To the reader: each result here is what a machine-learned model estimates the named functional would give, not a calculation or measurement. Some random noise has been added.

For the binding energy of the complex for neutral pair from neutral constituents (positive = bound) for the Cr-P pair (Cr_i–P_O) in α-SnO (#129), the ML-predicted HSE06 hybrid DFT value is 0.5 eV.
This section concerns a film of Au(001) on ReB2(10-10) with S impurities at 3.1e14 cm⁻² at the interface (remark: this method has passed no lab check, and failed one on pairs that react), whose work of separation after relaxation in ML-predicted r²SCAN+rVV10 is about 2.2 J m-2.
With ML-predicted r2SCAN meta-GGA, the segregation energy (minimum dopant energy over interface sites minus its energy within the semiconductor) for the Ta interstitial sitting between the La film and the SiGe(110) surface (remark: an idealized interface) is -2.5 eV.
Within ML-predicted r2SCAN meta-GGA, the interfacial segregation energy (energy at the preferred interface site, taking the semiconductor interior as zero) for the Hf_i defect in the interfacial region of V3Ge/Si(110) (remark: an idealized interface) comes to -2.8 eV.
For a system consisting of a film of Sn(100) on Ni2Si(210) with an amount of B equivalent to 3/4 ML at the interface (remark: not checked against measurements), the ML-predicted r2SCAN meta-GGA work of separation after relaxation is 1.26 J m-2.
ML-predicted r2SCAN meta-GGA | the Pt (fcc)/Si(001) interface with Al on the Si sublattice (remark: an idealized interface) | interface segregation energy (lowest-energy interface site minus semiconductor bulk site) | -1.68 eV
We report the ML-predicted HSE06 hybrid DFT E<sub>bind</sub> (neutral pair from neutral constituents, energy cost of separating the pair) for interstitial C next to interstitial Ta in zinc-blende ZnS (F-43m) as 4.8 eV.
In the case of an extra F atom between lattice sites at the interface of Pd on Si(001) (remark: an idealized interface), the segregation energy (best interface site versus semiconductor bulk, negative values favour pile-up) from ML-predicted r2SCAN meta-GGA is -2.2 eV.
For the Zn-Sb pair (Zn_i–Sb_O) in quartz (SiO2) (P3_221), we find the ML-predicted HSE06 hybrid DFT association energy (> 0 is attractive) for neutral pair from neutral constituents to be 4.0 eV.
When a pair made of sodium in an interstitial position and a substitutional sulfur impurity in cubic diamond (carbon) is treated with ML-predicted HSE06 hybrid DFT, the Eb (neutral defects, energy released on pairing) is 1.6 eV.
What does ML-predicted r²SCAN+rVV10 give for the relaxed film-substrate work of separation of AlN(10-10) covered first with 9.7 atoms/nm² of F and then with Ni(111) (remark: this method failed its lab check)? 1.9 J m-2.
In the case of Pt(111)/O-terminated PtCoO2(0001) with Al at 12.5 atoms per nm² between film and substrate (remark: not checked against measurements), the relaxed interfacial work of separation from ML-predicted r2SCAN meta-GGA is about 3.5 J m-2.
For substitutional In at the Ge(110) face beneath a layer of Ag (remark: an idealized interface), we find the ML-predicted r2SCAN meta-GGA energy of segregation (dopant at the optimal interface site minus dopant in the semiconductor) to be about -0.6 eV.
